{"formula": "Fe(110)/1L BiOBr", "xc": "ML-r²SCAN+rVV10", "W_ad (unrelaxed) [J m-2]": 0.62}
{"formula": "monolayer GaTe on Ga(010)", "xc": "ML-r²SCAN+rVV10", "W_ad (unrelaxed) [J m-2]": 0.41}
{"formula": "Cu(111)/1L ZrSe2", "xc": "ML-r²SCAN+rVV10", "W_ad (unrelaxed) [J m-2]": 1.04}
{"formula": "Pt(111)/1L SnO", "xc": "ML-r²SCAN+rVV10", "W_ad (unrelaxed) [J m-2]": 2.43}
{"formula": "Co(10-10)/1L ZrSe2", "xc": "ML-r²SCAN+rVV10", "W_ad (unrelaxed) [J m-2]": 1.30}
{"formula": "Pd(111)/1L HfSe2", "xc": "ML-r²SCAN+rVV10", "W_ad (unrelaxed) [J m-2]": 1.23}
{"formula": "monolayer SnSe2 on Ru(11-20)", "xc": "ML-r²SCAN+rVV10", "W_ad (unrelaxed) [J m-2]": 6.39}
{"formula": "monolayer arsenene on Pt(111)", "xc": "ML-r²SCAN+rVV10", "W_ad (unrelaxed) [J m-2]": 1.91}
{"formula": "Bi(0001)/1L GaS", "xc": "ML-r²SCAN+rVV10", "W_ad (unrelaxed) [J m-2]": 0.21}
{"formula": "Al(111)/1L BiOCl", "xc": "ML-r²SCAN+rVV10", "W_ad (unrelaxed) [J m-2]": 0.26}
{"formula": "Tl(0001)/1L BiOI", "xc": "ML-r²SCAN+rVV10", "W_ad (unrelaxed) [J m-2]": 0.36}
{"formula": "Ag(110)/1L WSSe (S side down)", "xc": "ML-r²SCAN+rVV10", "W_ad (unrelaxed) [J m-2]": 0.73}
{"formula": "monolayer WS2 on NbS2", "xc": "ML-r²SCAN+rVV10", "W_ad (unrelaxed) [J m-2]": 0.32}
{"formula": "V(110)/1L MoSe2", "xc": "ML-r²SCAN+rVV10", "W_ad (unrelaxed) [J m-2]": 1.80}
{"formula": "Pb(111)/1L ZrS3", "xc": "ML-r²SCAN+rVV10", "W_ad (unrelaxed) [J m-2]": 0.42}
{"formula": "VN(100)/1L MoSSe (S side down)", "xc": "ML-r²SCAN+rVV10", "W_ad (unrelaxed) [J m-2]": 0.72}
{"formula": "Ag(110)/1L PbI2", "xc": "ML-r²SCAN+rVV10", "W_ad (unrelaxed) [J m-2]": 0.43}
{"formula": "Pb(110)/1L antimonene", "xc": "ML-r²SCAN+rVV10", "W_ad (unrelaxed) [J m-2]": 0.45}
{"formula": "VS2/1L MoSSe (S side down)", "xc": "ML-r²SCAN+rVV10", "W_ad (unrelaxed) [J m-2]": 0.34}
{"formula": "Cd(0001)/1L InSe", "xc": "ML-r²SCAN+rVV10", "W_ad (unrelaxed) [J m-2]": 0.37}
{"formula": "Ag(110)/1L ZrSe3", "xc": "ML-r²SCAN+rVV10", "W_ad (unrelaxed) [J m-2]": 1.18}
{"formula": "ZrSiTe/1L Sb2Te3", "xc": "ML-r²SCAN+rVV10", "W_ad (unrelaxed) [J m-2]": 0.28}
{"formula": "In(001)/1L PdSe2", "xc": "ML-r²SCAN+rVV10", "W_ad (unrelaxed) [J m-2]": 0.68}
{"formula": "Pt3Sn(111)/1L BiOI", "xc": "ML-r²SCAN+rVV10", "W_ad (unrelaxed) [J m-2]": 0.38}